Task: estimate the ML model of a learned potential result for amorphous 78SiO$_2$–15.2La$_2$O$_3$–6.7Sc$_2$O$_3$ (mol%).
Answer: density 3.51 g/cm³

Q: What does an ML model of a learned potential give for amorphous 40.5La$_2$O$_3$–22.4Al$_2$O$_3$–27.6SiO$_2$–9.5Ta$_2$O$_5$ (mol%)?
A: The density is 5.29 g/cm³.

Q: What does an ML model of a learned potential give for amorphous Si$_{0.8}$Ti$_{0.1}$La$_{0.1}$O$_{1.079}$N$_{0.581}$?
A: The density is 3.13 g/cm³.

Task: estimate the ML model of a learned potential result for amorphous 27Sc$_2$O$_3$–45.3SiO$_2$–19La$_2$O$_3$–8.8SrO (mol%).
Answer: density 4.26 g/cm³